# Learned estimates of DFT results for possibly hypothetical materials

yttrium nickel antimonide Y6NiSb2 (P-62m, #189), (10-10) slab by ML-r2SCAN+rVV10 => E_vac − E_F 3.20 eV
AlAs1−xSbx (x = 0.625)/InAs1−xSbx (x = 0.5) interface on a (001) InP substrate by ML-HSE06 with spin–orbit coupling (remark: this method failed a lab check) => valence band offset of AlAs0.375Sb0.625 with respect to InAs0.5Sb0.5 -0.60 eV
V(110) deposited on zinc blende-type BN(110) by ML-r2SCAN+rVV10 (remark: this method failed a lab check) => interfacial work of separation 3.52 J/m²
lead silver telluride PbAg2Te2 (P321, #150), (10-12) slab by ML-r²SCAN => surface energy 0.25 J/m²
barium iron bromide BaFe2Br8 (C2/m, #12) by ML-r2SCAN+U+rVV10 => CBM effective mass 18.0 mₑ
cesium lead oxide Cs2Pb2O3 (Pnma, #62) by ML-r2SCAN+rVV10 => shear modulus 9.9 GPa
ordered RuTeSe0.5S0.5 (P21, #4), neutral missing selenium atom, Se-rich by ML-r²SCAN => energy of formation 3.52 eV
yttrium scandium selenide YScSe2 (Fd-3m, #227), (110) slab by ML-r2SCAN+rVV10 => surface energy 0.98 J/m²
cesium ruthenium oxide Cs3Ru2O8 (C2/c, #15) by ML-r2SCAN+U => bulk modulus K 19.9 GPa
crystalline HfNb on amorphous HfSiO4 with 7 O/nm² between them by ML-r²SCAN (remark: a learned potential made the glass) => work per unit area to separate the interface without relaxation 1.87 J/m²
non-crystalline Ta0.54Hf0.24Al0.22Ox by ML-r2SCAN+rVV10 (remark: a learned potential made the glass) => E-modulus 110 GPa
Hf0.6Zr0.4O1.71N0.19 in contact with 4H-SiC by ML-r2SCAN with hybrid band edges (remark: a learned potential made the glass; this method failed a lab check) => conduction band offset of Hf0.6Zr0.4O1.71N0.19 with respect to 4H-SiC 0.35 eV
Mg2O18Sc4Si5 (P1, #1) by ML-r²SCAN => CBM effective mass 9.7 mₑ
Al3Ba/ZrO2 by ML-r²SCAN (remark: a learned potential made the glass; this method failed a lab check) => effective work function (EWF) 3.57 eV
gallium copper platinum oxide GaCuPt6O16 (I4/mmm, #139) by ML-r²SCAN => intraband plasma frequency 1.30 eV
yttrium scandium carbide YScC (C2/m, #12) by ML-r2SCAN+rVV10 => bulk modulus K 72 GPa
As9Bi7O23 (P1, #1), (100) slab, from the bulk band edges by ML-HSE06 => valence band maximum below the vacuum level 5.86 eV
Ir-Au compound IrAu8 (I4/mmm, #139) by ML-r²SCAN => bulk modulus K 168 GPa
ZrTe2/1L-ZrS3 contact by ML-r2SCAN+rVV10 => energy per unit area to separate the interface into unrelaxed slabs 0.27 J/m²
Lu5Si3 on Si(001), with segregated F by ML-r2SCAN with HSE06 band edges (remark: this method failed a lab check) => barrier height Φ_Bn 0.14 eV
As3In5S3 (P3m1, #156) by ML-r2SCAN+rVV10 => shear modulus 18.3 GPa
Rb2NaCd2Cl7 (I4/mmm) by ML-r2SCAN+rVV10 => effective hole mass 2.00 mₑ
Rb2CdI4 (P21/m) by ML-r2SCAN+rVV10 (remark: without LO-TO splitting) => highest optical phonon frequency at Γ 158 cm-1
SrSnO3/BaTi0.25Ge0.75O3 on KTa0.25Nb0.75O3(001) by an ML model of a dielectric-dependent hybrid with spin–orbit coupling (remark: this method failed a lab check) => conduction band offset of BaTi0.25Ge0.75O3 with respect to SrSnO3 -0.48 eV